Compound & Symmetry & Case & Method & Remark & Result \\
\hline
Ga$_{2}$Ge$_{2}$SeS & P3m1 & Se$_\text{i}$, at the chemical potential limit most favorable to the defect & ML-r2SCAN+rVV10 with HSE06 band edges & further charges may be stable & defect formation enthalpy with the Fermi energy at midgap 2.07 eV \\
K3DyAs2S8 & C2/c & interstitial Zn & an ML model of the study of a defect (r2SCAN+rVV10, against HSE06's band edges) & further charges may be stable & defect formation energy E$_{f}$ (E$_{F}$ at midgap, most favorable chemical potentials) 2.26 eV \\
Li$_{7}$TaO$_{6}$ & R3 & H$_\text{i}$, at the chemical potential limit most favorable to the defect & ML-r2SCAN with HSE06 band edges & further charges may be stable & defect formation enthalpy with the Fermi energy at midgap 1.18 eV \\
K$_{2}$Al$_{2}$Sb$_{2}$O$_{9}$ & P$\bar{3}$c1 & Si$_\text{Sb}$, at the chemical potential limit most favorable to the defect & ML-r2SCAN with HSE06 band edges & further charges may be stable & defect formation enthalpy with the Fermi energy at midgap 2.10 eV \\
Ra2ThO4 & Pbam & K on Ra's site, in the growth that favours it most & ML-r2SCAN with HSE06 band edges & further charges may be stable & defect formation enthalpy with the Fermi energy at midgap -0.39 eV \\
CuMg$_{2}$InS$_{4}$ & I$\bar{4}$2m & H$_\text{i}$, at the chemical potential limit most favorable to the defect & ML-r2SCAN with HSE06 band edges & further charges may be stable & defect formation enthalpy with the Fermi energy at midgap 1.53 eV \\
CdIn$_{4}$P$_{4}$Se & R3m & Cu$_\text{Cd}$, at the chemical potential limit most favorable to the defect & ML-r2SCAN+rVV10 with HSE06 band edges & further charges may be stable & defect formation enthalpy with the Fermi energy at midgap 0.67 eV \\
Ba$_{2}$ZnIn$_{2}$O$_{6}$ & P6$_{3}$mc & In$_\text{Zn}$, at the chemical potential limit most favorable to the defect & ML-r2SCAN with HSE06 band edges & further charges may be stable & defect formation enthalpy with the Fermi energy at midgap -0.83 eV \\
Ca$_{5}$Si$_{2}$N$_{6}$ & C2/m & Li$_\text{Ca}$, at the chemical potential limit most favorable to the defect & ML-r2SCAN with HSE06 band edges & further charges may be stable & defect formation enthalpy with the Fermi energy at midgap 0.24 eV \\
ZnMnSiO$_{4}$ & Cmcm & V$_\text{O}$, at the chemical potential limit most favorable to the defect & ML-r2SCAN with HSE06 band edges & further charges may be stable & defect formation enthalpy with the Fermi energy at midgap 2.03 eV \\
Li$_{2}$O$_{2}$ & P2$_{1}$/c & Th$_\text{i}$ & an ML model of the study of a defect (r2SCAN, against HSE06's band edges) & further charges may be stable & defect formation energy E$_{f}$ (E$_{F}$ at midgap, most favorable chemical potentials) 6.73 eV \\
TeO$_{2}$ & P4$_{1}$2$_{1}$2 & Ga$_\text{Te}$ & an ML model of the study of a defect (r2SCAN, against HSE06's band edges) & further charges may be stable & defect formation energy E$_{f}$ (E$_{F}$ at midgap, most favorable chemical potentials) 1.36 eV \\
Cs$_{2}$SeOF$_{4}$ & Cmcm & V$_\text{Se}$, at the chemical potential limit most favorable to the defect & ML-r2SCAN with HSE06 band edges & further charges may be stable & defect formation enthalpy with the Fermi energy at midgap 2.52 eV \\
MgSbO3 & R-3 & I on O's site, in the growth that favours it most & ML-r2SCAN with HSE06 band edges & further charges may be stable & defect formation enthalpy with the Fermi energy at midgap 3.82 eV \\
YSbSe$_{3}$ & P2$_{1}$/m & Zr$_\text{Y}$, at the chemical potential limit most favorable to the defect & ML-r2SCAN+rVV10 with HSE06 band edges & further charges may be stable & defect formation enthalpy with the Fermi energy at midgap 0.46 eV \\
Cd2SnP2Se & I-4m2 & Ge on P's site, in the growth that favours it most & ML-r2SCAN with HSE06 band edges & further charges may be stable & defect formation enthalpy with the Fermi energy at midgap 1.20 eV \\